crystal & method & remark & Schottky barrier height for electrons [eV] \\
\hline
ScPd on BP(001) & ML-r2SCAN with HSE06 band edges & this method failed a lab check & 0.84 \\
HfRh on GaN(000-1) & ML-r2SCAN with HSE06 band edges & this method failed a lab check & 0.75 \\
CoSn$_2$/O-terminated diamond(100) interface & ML-r2SCAN with HSE06 band edges & this method failed a lab check & 3.24 \\
Ti$_3$Ir/AlN(0001) interface & ML-r2SCAN with HSE06 band edges & this method failed a lab check & 2.74 \\
Nb$_3$Au$_2$/AlGaSb$_2$(110) interface & ML-r2SCAN with HSE06 band edges & this method failed a lab check & 0.44 \\
ErZn$_{12}$/Si(110) interface, with P segregation & ML-r2SCAN with HSE06 band edges & this method failed a lab check; 4f levels left out & 0.40 \\
Ta5Sb4 on GaN(0001) & ML-r2SCAN with HSE06 band edges & this method failed a lab check & 0.48 \\
Hf5Si3 on Si(001), with segregated O & ML-r2SCAN with HSE06 band edges & this method failed a lab check & 0.30 \\
Ti3Pd5 on BeTe(110) & ML-r2SCAN with HSE06 band edges & this method failed a lab check & 1.64 \\
Nb$_2$Se$_3$/GaN(0001) interface & ML-r2SCAN with HSE06 band edges & this method failed a lab check & 0.15 \\
Au2Bi on Ge(111) & ML-r2SCAN with HSE06 band edges & this method failed a lab check & 0.66 \\
NbCrN/ZnO(000$\bar{1}$) interface & ML-r2SCAN with HSE06 band edges & this method failed a lab check & 0.06 \\
HfPd$_3$/AlGaN$_2$(0001) interface & ML-r2SCAN with HSE06 band edges & this method failed a lab check & 1.89 \\
ScRu/GaAs(100) interface & ML-r2SCAN with HSE06 band edges & this method failed a lab check & 0.40 \\
BeCo/AlGaN$_2$(0001) interface & ML-r2SCAN with HSE06 band edges & this method failed a lab check & 1.66 \\
ScNiSi/CdTe(001) interface & ML-r2SCAN with HSE06 band edges & this method failed a lab check & 0.34 \\